formula & symmetry & functional & elastic constant C13 [GPa] \\
\hline
Ca2Pt3CuP4 & P-4m2 & ML-r2SCAN & 108 \\
Ru2CuGe & Amm2 & ML-r2SCAN & 165 \\
SbAsS & P1 & ML-r2SCAN+rVV10 & 13 \\
HfV2Ge3B4 & Amm2 & ML-r2SCAN & 88 \\
Zn2MnTe2F2 & P-4m2 & ML-r2SCAN & 45 \\
Mg8Nb3Zn2Ag9Pd2 & R3m & ML-r2SCAN & 57 \\
CaRhIrAl2 & I-4m2 & ML-r2SCAN & 83 \\
TmLiSe2 & Pnma & ML-r2SCAN & 32 \\
TaMnGaSi5 & Imma & ML-r2SCAN & 68 \\
Y11TeP6Pd & P-1 & ML-r2SCAN & 43 \\
ErRu4Si4 & Pmma & ML-r2SCAN & 139 \\
AgSn2Ga2 & I4/mmm & ML-r2SCAN & 45 \\
Ba2RhRuO6 & P21/c & ML-r2SCAN & 99 \\
EuEr3W4C4 & P42/mmc & ML-r2SCAN & 77 \\
CrCu2SiGe2Rh6 & P3m1 & ML-r2SCAN & 149 \\
Sc2AsZn3Ge3 & Amm2 & ML-r2SCAN & 58 \\